Q: What does ML-DFT (r2SCAN) give for the (111) surface of RbNbO3 [Pm-3m]?
A: The IP is 5.19 eV.

Task: estimate the ML-DFT (r2SCAN) result for the triclinic GaAsO$_{4}$·H$_{2}$O (01-1) surface [P-1].
Answer: IP 7.93 eV

Q: What does ML-r2SCAN+rVV10 give for the tetragonal As2 Sn1 Zn1 (110) surface [I-42d]?
A: The IP is 5.12 eV.

Task: estimate the ML-DFT (r2SCAN) result for the (011) surface of V2As24O41 [P222].
Answer: IP 6.07 eV

Q: What does ML-DFT (r2SCAN) give for the hexagonal K2 Li1 Na1 S2 (10-11) surface [P6$_{3}$/mmc]?
A: The IP is 3.25 eV.

Q: What does ML-r2SCAN+U+rVV10 give for the tetragonal B6 Fe4 O13 (001) surface [I-42m]?
A: The IP is 5.14 eV.

Task: estimate the ML-DFT (r2SCAN) result for the cubic Mg3 Ru1 Te2 (110) surface [I4$_{1}$32].
Answer: IP 4.01 eV

Q: What does ML-r2SCAN+rVV10 give for the monoclinic C2 O6 Zr1 (011) surface [C2/c]?
A: The IP is 8.12 eV.

Task: estimate the ML-r2SCAN+rVV10 result for the monoclinic Hg1 Na2 Te2 (131) surface [C2/m].
Answer: IP 5.02 eV

Q: What does ML-r2SCAN+rVV10 give for the monoclinic As3 Ga2 Sc1 (010) surface [Cc]?
A: The IP is 5.18 eV.

Task: estimate the ML-DFT (r2SCAN) result for the orthorhombic Li1 O6 P2 Rb1 (111) surface [Fdd2].
Answer: IP 6.02 eV

Task: estimate the ML-r2SCAN+rVV10 result for the cubic As4 Si1 Te8 (100) surface [F-43m].
Answer: IP 4.87 eV